Calculated results with some random noise added

1. InGaZnO4 (space group P2/m), W_In-O_i complex, an ordered alloy: approximate HSE06 (remark: the host may rearrange around W_In–O_i(0)) binding energy of the 0 complex 2.53 eV
2. wurtzite GaN (space group P63mc), nearest-neighbor pair of P replacing a N atom and Be replacing a Ga atom: approximate HSE06 (remark: Be_Ga–P_N(+5) can rearrange into a lower defect; Be_Ga–P_N(+5) has rearranged away from the named sites; Be_Ga–P_N(+5) may not be converged; Be_Ga–P_N can rearrange into a lower defect) Fermi-level-dependent binding energy at the valence band's top 3.23 eV
3. Hf0.5Zr0.5O2 in hafnia's polar orthorhombic form, with Hf and Zr in alternate (001) planes, complex of Ga replacing a Hf atom and a Ti atom occupying a Hf site: approximate HSE06 (remark: the host may rearrange around Ga_Hf–Ti_Hf(+1)) transition level below conduction band (+1/0) 5.6 eV
4. rhombohedral LaAlO3, oxygen vacancy beside substitutional nitrogen on the oxygen sublattice: approximate HSE06 binding energy (attraction positive) for N_O(-1) + v_O(+1) → N_O–v_O(0) 0.48 eV